Estimates for ideal, clean interfaces

orthorhombic Pd3S(110) with a hexagonal TaSi2(10-10) overlayer / ML-r2SCAN+rVV10 / W_sep 4.22 J m⁻²
cubic HfRu(100) with a pyrochlore Bi2Ir2O7(100) overlayer / ML-r2SCAN+rVV10 / W_sep 5.54 J m⁻²
interface between Pt(001) and anti-rutile-type Ti2N(101) / ML-r2SCAN+rVV10 (remark: this method has passed no lab check, and failed one on pairs that react) / W_sep 4.68 J m⁻²
Pm-3m TmMg(100) on Pm-3m MgAu(100) / ML-r2SCAN+rVV10 / W_sep 2.97 J m⁻²